Estimates, from a fitted model

Columns: ML-estimated bandgap [eV]; ML-estimated melting point [K]; ML-estimated θ_D [K]; ML-estimated linear thermal expansion coefficient [10⁻⁶/K]
CoEu2MnO6: 1.25 1749 400 10.4
SiTe3Zn: 1.29 955 194 13.1
CsEuGeO4: 3.37 1601 274 11.6
C3In5N: 0.89 1065 309 11.2
CdNa2S8Sn3: 2.15 979 227 17.0
Sn0.03Ge2.97N4: 3.15 1759 601 3.6
Na0.8Ag0.2In5O8: 3.45 1793 392 10.5
Ga0.06B0.94: 1.88 1797 1077 6.9
CdLi2SnTe4: 1.13 919 169 10.7
Pb0.97Cu0.03Se: 0.27 1290 163 19.4
BaLi2O4Sn (I-42d): 4.32 1647 386 13.7
Al0.04Ga0.96P: 2.27 1613 442 5.1
In8S3.31Te11.69: 1.16 933 164 14.2
BaSb2Te4: 0.49 955 158 18.4
Bi2Te0.04Se2.96: 0.36 981 179 14.7
Li4IrO4 (C2/m): 1.00 1216 432 18.4